Q: What does ML-r2SCAN give for orthorhombic Al2Ga2PrAg (Cmmm, orthorhombic)?
A: The room-temperature resistivity is 23.6 μΩ cm.

Q: What does ML-r2SCAN give for orthorhombic LuCaSi2 (Pmma, orthorhombic)?
A: The room-temperature resistivity is 32.9 μΩ cm.

Q: What does ML-PBEsol give for Sc3Ge4 (Cmcm)?
A: The room-temperature resistivity is 41.5 μΩ cm.

Q: What does ML-r2SCAN give for rhombohedral Si5Ni42Ag4Mo3 (R3m, rhombohedral)?
A: The room-temperature resistivity is 40.4 μΩ cm.

Q: What does ML-r2SCAN give for cubic ZrLaC (F-43m, cubic)?
A: The room-temperature resistivity is 54 μΩ cm.

Task: estimate the ML-PBEsol + SOC result for hexagonal Al2PtV6 (P-62m, hexagonal).
Answer: room-temperature resistivity 101 μΩ cm

Q: What does ML-r2SCAN give for orthorhombic Ir2GaBaS5 (Cmcm, orthorhombic)?
A: The room-temperature resistivity is 146 μΩ cm.

Q: What does ML-PBEsol give for tetragonal ZnZr2 (I4/mmm, tetragonal)?
A: The room-temperature resistivity is 44.3 μΩ cm.

Q: What does ML-PBEsol give for Ca3InO (Pm-3m)?
A: The room-temperature resistivity is 25.1 μΩ cm.

Q: What does ML-r2SCAN give for Ta2VCo9 (P4/mmm)?
A: The room-temperature resistivity is 20.5 μΩ cm.

Task: estimate the ML-r2SCAN result for cubic Ir15Pa3Zr2 (Pm-3m, cubic).
Answer: room-temperature resistivity 9.9 μΩ cm

Task: estimate the ML-r2SCAN result for monoclinic Y6C3Te2 (C2/m, monoclinic).
Answer: room-temperature resistivity 77 μΩ cm

Q: What does ML-r2SCAN give for Ce9Y2Zn4 (Pbam)?
A: The room-temperature resistivity is 204 μΩ cm.

Task: estimate the ML-PBEsol result for orthorhombic MnNiSi (Pnma, orthorhombic).
Answer: room-temperature resistivity 34.6 μΩ cm

Q: What does ML-r2SCAN give for ZrPbY4 (I4/mmm)?
A: The room-temperature resistivity is 95 μΩ cm.

Task: estimate the ML-PBEsol result for VNi2Si6 (Fmmm).
Answer: room-temperature resistivity 21.5 μΩ cm

Q: What does ML-PBEsol give for hexagonal BiSn2Rh3 (P-62m, hexagonal)?
A: The room-temperature resistivity is 14.0 μΩ cm.

Task: estimate the ML-r2SCAN result for orthorhombic Pd6Ni6Y (Immm, orthorhombic).
Answer: room-temperature resistivity 12.8 μΩ cm

Task: estimate the ML-r2SCAN result for Y3Zn4Pt4 (C2/m).
Answer: room-temperature resistivity 37.6 μΩ cm

Task: estimate the ML-r2SCAN result for trigonal Cu2TbRhP2 (P-3m1, trigonal).
Answer: room-temperature resistivity 32.4 μΩ cm

Task: estimate the ML-PBEsol result for hexagonal Sc4Zr3 (P63/m, hexagonal).
Answer: room-temperature resistivity 88 μΩ cm

Task: estimate the ML-PBEsol + SOC result for Y3SnB (I4/mcm).
Answer: room-temperature resistivity 93 μΩ cm

Task: estimate the ML-r2SCAN result for tetragonal Zn2MgDy2 (P4/mbm, tetragonal).
Answer: room-temperature resistivity 51 μΩ cm

Q: What does ML-r2SCAN give for orthorhombic In2RhCa (Pnma, orthorhombic)?
A: The room-temperature resistivity is 47 μΩ cm.